These calculated values have been blurred a little, so none is exact

monoclinic HfO2 (P21/c), single Ti atom replacing Hf and S occupying one O site side by side / approximate HSE06 / binding energy (attraction positive) for S_O(+4) + Ti_Hf(0) → S_O–Ti_Hf(+4) 1.47 eV
monoclinic ZrO2 (P21/c), oxygen interstitial beside an oxygen atom at an interstitial site / approximate HSE06 / energy gain upon O_i(0) + O_i(+2) → O_i–O_i(+2) -0.01 eV
wurtzite GaN (P63mc), O on N's site next to S on N's site / approximate HSE06 / pair binding energy at total charge 0 -0.11 eV
Hf0.5Zr0.5O2 in hafnia's polar orthorhombic form, with Hf and Zr in alternate (001) planes, F-on-O substitution immediately neighbouring N on the O sublattice / approximate HSE06 / binding energy (positive if they attract) (between neutral defects) 3.71 eV
silicon, P_Si-C_i complex / approximate HSE06 / neutral binding energy 1.25 eV
4H-SiC (P63mc), As on the Si site paired with Si at a C site / approximate HSE06 (remark: As_Si–Si_C(+1) can rearrange into a lower defect; As_Si–Si_C can rearrange into a lower defect) / charge-neutral pair binding energy 0.98 eV
α-Al2O3, interstitial H atom and the O vacancy side by side / approximate HSE06 / reaction energy gain for v_O(-2) + H_i(-1) → v_O–H_i(-3) 0.9 eV
rhombohedral LaAlO3, N substituting for O in the first coordination shell of a single Mg atom replacing Al / approximate HSE06 / pair binding energy (Mg_Al(-1) + N_O(+4) → Mg_Al–N_O(+3)) 1.35 eV